AlIn2N3 in Cmc21 was studied in ML-G0W0 with spin-orbit coupling, where its estimated band gap equals 2.18 eV.
Within ML-hybrid DFT (HSE06), AuCuNa2NpO4 in P21 is found to have an estimated band gap of 2.28 eV.
Within ML-hybrid DFT (HSE06), CrF6LiPd in P312 is found to have an estimated band gap of 3.59 eV.
Within ML-hybrid DFT (HSE06), BBaCuO5Tb in P4bm (remark: 4f levels left out) is found to have an estimated band gap of 2.86 eV.
Within ML-hybrid DFT (HSE06), In11O16Zn in C222 is found to have an estimated band gap of 0.00 eV.
YBr3 in Fdd2 was studied in ML-DD-r2SCANH, where its estimated band gap equals 6.56 eV.
Within ML-hybrid DFT (HSE06), CuF6Ge10H8O4 in P-1 is found to have an estimated band gap of 2.60 eV.
Within ML-hybrid DFT (HSE06), GeVTe3 in R-3 is found to have an estimated band gap of 0.73 eV.
Cd3SnO5 in P4/nmm was studied in ML-DD-RSH-CAM with spin-orbit coupling, where its estimated band gap equals 2.61 eV.
AgAlSe4Sn in I-4 was studied in ML-HSE06+D3, where its estimated band gap equals 2.07 eV.
Within ML-G0W0 with spin-orbit coupling, Ba4CaO5 in I4/m is found to have an estimated band gap of 3.91 eV.
RbCuPtS3 in P-31m was studied in ML-hybrid DFT (HSE06), where its estimated band gap equals 1.62 eV.